Estimates from a network trained on simulations for real and hypothetical materials.

ML-r2SCAN predicts that monoclinic Mg3Ba3P in C2/m has a plasma frequency of 1.78 eV.